Machine-learning estimates, not calculations

surrogate HSE06 gives Al on Si's site next to Sb on Si's site in beta-Si3N4 a binding energy when E_F lies at the conduction band's bottom of -1.19 eV. ML-HSE06 gives Al on Zr's site next to interstitial Ni in zircon (ZrSiO4) (remark: shallow levels aren't counted) a position of the 0/-1 level above the VBM of 4.2 eV.